Surrogate-model predictions

Within ML-estimated HSE06 hybrid DFT, a Nb–F defect pair (Nb_Ga–F_P) in GaP is found to have a pairing energy (energy cost of separating the pair) for Fermi level in the middle of the gap of 1.01 eV. Within ML-estimated HSE06 hybrid DFT, In on Ga's site next to interstitial Co in wurtzite GaN [P63mc] is found to have a pairing energy (energy cost of separating the pair) for In_Ga⁰ + Coᵢ³⁺ ⇌ (In_Ga-Coᵢ)³⁺ of -0.01 eV. Within ML-estimated HSE06 hybrid DFT, a Ga–Cl defect pair (Ga_Zn–Cl_Se) in ZnSe is found to have a pairing energy (energy cost of separating the pair) for Fermi level in the middle of the gap of -0.38 eV. Br on O's site next to a vacancy of Zr in HfZrO4 [Pc] (an ordered alloy) was studied in ML-predicted HSE06 hybrid DFT, where its pairing energy (energy cost of separating the pair) for Br_O⁺ + V_Zr⁴⁻ ⇌ (Br_O-V_Zr)³⁻ equals 2.61 eV. Within ML-predicted HSE06 hybrid DFT, a Zn–Ga defect pair (Zn_C–Ga_Si) in 4H-SiC (remark: shallow levels aren't counted) is found to have a transition level ε(+/0) measured from the VBM of 0.71 eV. A S–F defect pair (S_O–F_O) in alpha-quartz SiO₂ was studied in ML-HSE06 hybrid DFT, where its pairing energy (energy cost of separating the pair) for F_O⁺ + S_O⁺ ⇌ (F_O-S_O)²⁺ equals -0.47 eV. Within ML-estimated HSE06 hybrid DFT, a Sn–Li defect pair (Sn_Zr–Li_Zr) in monoclinic ZrO₂ [P2₁/c, monoclinic] (remark: shallow levels aren't counted) is found to have a transition level ε(0/-) measured from the VBM of 1.08 eV. Within ML-estimated r2SCAN meta-GGA, interstitial Hf (Hfᵢ) diffusion in BeO [P6₃mc, hexagonal] (wurtzite, doubly positive) is found to have a migration barrier of 2.15 eV. Within surrogate HSE06 hybrid DFT, a Te–Mg defect pair (Te_O–Mg_Hf) in m-HfO₂ is found to have a pairing energy (energy cost of separating the pair) for neutral pair from neutral constituents of 3.95 eV. A vacancy of In next to a vacancy of In in bixbyite In2O3 [Ia-3] was studied in estimated HSE06 hybrid DFT, where its pairing energy (energy cost of separating the pair) for V_In⁺ + V_In⁺ ⇌ (V_In-V_In)²⁺ equals 1.19 eV. Within ML-predicted HSE06 hybrid DFT, a N–Al defect pair (N_O–Al_Ga) in monoclinic Ga₂O₃ is found to have a pairing energy (energy cost of separating the pair) for neutral pair from neutral constituents of -0.21 eV. A H–As defect pair (Hᵢ–As_Sn) in cassiterite (SnO₂) was studied in ML-HSE06 hybrid DFT (remark: shallow levels aren't counted), where its transition level ε(2+/0) measured from the VBM equals 2.1 eV. Cd migration by the vacancy mechanism in BN [F-43m] (zinc-blende, on B's site, paired with a vacancy of B, charge -4) was studied in ML-HSE06 hybrid DFT, where its migration barrier equals 3.42 eV. A Na–Na defect pair (Naᵢ–Naᵢ) in Si was studied in ML-HSE06 hybrid DFT, where its pairing energy (energy cost of separating the pair) for neutral pair from neutral constituents equals -0.03 eV. A Ni–Mg defect pair (Ni_Al–Mg_Al) in AlN was studied in ML-HSE06 hybrid DFT, where its pairing energy (energy cost of separating the pair) for Mg_Al⁻ + Ni_Al²⁻ ⇌ (Mg_Al-Ni_Al)³⁻ equals -0.91 eV. A Te–As defect pair (Te_Ge–As_Ge) in Ge was studied in estimated HSE06 hybrid DFT, where its pairing energy (energy cost of separating the pair) for Fermi level in the middle of the gap equals -0.46 eV. Within estimated HSE06 hybrid DFT, Sb on W's site next to Sr on W's site in 2H-WSe2 [P63/mmc] is found to have a pairing energy (energy cost of separating the pair) for Sb_W⁻ + Sr_W⁻ ⇌ (Sb_W-Sr_W)²⁻ of -0.15 eV. Within ML-HSE06 hybrid DFT, a K–Be defect pair (K_Ce–Be_Ce) in cubic CeO₂ is found to have a pairing energy (energy cost of separating the pair) for Be_Ce⁰ + K_Ce⁻ ⇌ (Be_Ce-K_Ce)⁻ of 1.6 eV. Interstitial In (Inᵢ) diffusion in WS₂ [P6₃/mmc, hexagonal] (bulk 2H, singly positive) was studied in ML-estimated HSE06 hybrid DFT, where its migration barrier equals 1.36 eV. Ga migration by the interstitial mechanism in CaF2 [Fm-3m] (fluorite-type, charge +3) was studied in surrogate r2SCAN meta-GGA, where its migration barrier equals 1.96 eV. B migration by the interstitial mechanism in Si3N4 [P63/m] (β-phase, charge +3) was studied in ML-r2SCAN meta-GGA, where its migration barrier equals 0.74 eV. A Cl–Ca defect pair (Clᵢ–Ca_Al) in sapphire (Al₂O₃) was studied in ML-predicted HSE06 hybrid DFT, where its pairing energy (energy cost of separating the pair) for Ca_Al⁺ + Clᵢ⁺ ⇌ (Ca_Al-Clᵢ)²⁺ equals 0.78 eV. S migration by the interstitial mechanism in C [Fd-3m] (diamond-cubic, charge +2) was studied in estimated r2SCAN meta-GGA, where its migration barrier equals 2.27 eV. A Ge–Cd defect pair (Ge_O–Cd_Ge) in tetragonal GeO₂ was studied in estimated HSE06 hybrid DFT (remark: shallow levels aren't counted), where its transition level ε(2-/3-) measured from the VBM equals 3.65 eV. Cr on Si's site next to interstitial O in zinc-blende SiGe [F-43m] (an ordered alloy) was studied in ML-predicted HSE06 hybrid DFT, where its pairing energy (energy cost of separating the pair) for Cr_Si⁰ + Oᵢ⁰ ⇌ (Cr_Si-Oᵢ)⁰ equals 0.42 eV. Interstitial Pt (Ptᵢ) diffusion in GaSb (net charge 0) was studied in ML-r2SCAN meta-GGA, where its migration barrier equals 0.51 eV. Within surrogate HSE06 hybrid DFT, vanadium in an interstitial position adjacent to an As-for-Te substitution in ZnTe (remark: shallow levels aren't counted) is found to have a transition level ε(+/0) measured down from the CBM of 1.51 eV. Within surrogate HSE06 hybrid DFT, C on O's site next to a vacancy of La in hexagonal La2O3 [P-3m1] is found to have a pairing energy (energy cost of separating the pair) for C_O⁶⁺ + V_La⁻ ⇌ (C_O-V_La)⁵⁺ of 3.61 eV. A La–F defect pair (Laᵢ–F_O) in rhombohedral perovskite LaAlO₃ was studied in ML-estimated HSE06 hybrid DFT (remark: shallow levels aren't counted), where its transition level ε(4+/3+) measured from the VBM equals 4.08 eV. F on O's site next to interstitial Li in MgO [Fm-3m] was studied in ML-predicted HSE06 hybrid DFT, where its pairing energy (energy cost of separating the pair) for F_O⁺ + Liᵢ⁺ + 2 e⁻ ⇌ (F_O-Liᵢ)⁰ equals 0.33 eV. Ta migration by the vacancy mechanism in GaAs [F-43m] (zinc-blende, on Ga's site, paired with a vacancy of Ga, charge -1) was studied in ML-estimated r2SCAN meta-GGA, where its migration barrier equals 2.03 eV. A Sc–K defect pair (Scᵢ–Kᵢ) in cubic Sc₂O₃ was studied in ML-estimated HSE06 hybrid DFT (remark: shallow levels aren't counted), where its transition level ε(+/0) measured from the VBM equals 5.14 eV.